ML-r²SCAN+rVV10 with HSE06 band edges gives Ge on Bi's site in KBi (space group P21/c) (in the growth that favours it most) (remark: further charges may be stable) a formation energy with Fermi level in mid gap of 0.51 eV.

ML-r²SCAN on a learned potential's paths predicts that Sr_i diffusion in Sr6ZrO8 (space group Fm-3m, No. 225) (ion charge: 2, path: the easiest) has a migration barrier of 2.97 eV.

ML-HSE06 with spin–orbit coupling predicts that the AlAs1−xSbx (x = 0.5)–InP heterointerface grown on InAs(001) (remark: this method failed a lab check) has an electron barrier from the first layer into the second of -0.62 eV.

ML-r²SCAN, quasi-harmonic to first order predicts that CuMn2WN4 (space group I-4, No. 82) has a mean linear thermal expansion at 300 K by r2SCAN of 4.2 10⁻⁶/K.